Sb2TePIr2 in P422 by ML-r2SCAN => effective mass of electrons 1.15 mₑ
P3121 GeO2(10-10) on I-42d ZnSiAs2(110) by ML-r2SCAN+rVV10 (remark: this method failed a lab check) => W_sep 1.77 J/m2
Zr4AgHg in P4/mmm, neutral Ag vacancy defect (v_Ag), Ag-rich by ML-r2SCAN+rVV10 => energy of formation 1.35 eV
(310) Ir2Al surface in I4/mcm by ML-r2SCAN => work function Φ 4.93 eV
C17H17ClN2O in P-1 by ML-r2SCAN+rVV10 => hole eff. mass 9.4 mₑ
AgCu2AlGeS5 in Cc by ML-r2SCAN => estimated band gap E_g 0.99 eV
(001) SiAs2S5 surface in P21/c by ML-r2SCAN => VBM depth below vacuum 6.31 eV
HgZn3Te4 in P-43m, Zn vacancy defect (v_Zn), in the growth that favours it most by ML-r2SCAN with HSE06 band edges (remark: further charges may be stable) => defect formation energy with E_F halfway between the VBM and CBM 0.49 eV
SmAlO3 perovskite by ML-r2SCAN => mean κ_lat at 300 K with no phonon–isotope scattering (r2SCAN phonon BTE) 9.6 W/m·K
SrCaHfPbO6 in P21/c by ML-HSE06 => estimated band gap E_g 3.81 eV
fcc Ga, dilute Zn dopant by ML-r2SCAN => ΔH_sol (elemental solute reference) 0.18 eV
Tl8HfMo6O24 in C2/m by ML-r2SCAN => hole eff. mass 3.15 mₑ